Estimated by a model fitted to DFT

With ML-HSE06, we obtain for a complex of substitutional B on the Al sublattice and Si substituting for Al in corundum (Al2O3) (remark: shallow levels aren't counted) a position of the +2/+1 level above the VBM of 0.5 eV.
Calculations on the Be_i-Cu_i pair in α-GaN with ML-estimated HSE06 (remark: shallow levels aren't counted) yield an energy of the +3/+1 transition above the valence band top of 1.9 eV.
With surrogate HSE06, we obtain for Al on the Hf site next to a Cu_Hf substitution in monoclinic HfO2 (space group P21/c) (remark: shallow levels aren't counted) a -3/-4 level relative to the VBM of 3.42 eV.
Calculations on a complex of Mg replacing a Ti atom and a Re_Ti substitution in anatase TiO2 with ML-predicted HSE06 (remark: shallow levels aren't counted) yield an energy of the 0/-1 transition above the valence band top of 3.3 eV.
With surrogate HSE06, we obtain for interstitial Li paired with substitutional Ge on the La site at nearest-neighbour distance in hexagonal La2O3 (space group P-3m1) (remark: shallow levels aren't counted) a +2/0 ionization level above the VBM of 3.31 eV.
Calculations on Cl on O's site next to Mg on Sc's site in bixbyite Sc2O3 with estimated HSE06 (remark: shallow levels aren't counted) yield a transition level above valence band (0/-1) of 5.52 eV.
With ML-HSE06, we obtain for the C_O-P_O complex in β-Ga2O3 (remark: shallow levels aren't counted) a thermodynamic +5/+3 level above the valence band of 1.12 eV.
Calculations on a complex of a Mg_Cu substitution and a C_i interstitial in cuprite Cu2O with ML-estimated HSE06 (remark: shallow levels aren't counted) yield a transition level above valence band (0/-1) of 1.4 eV.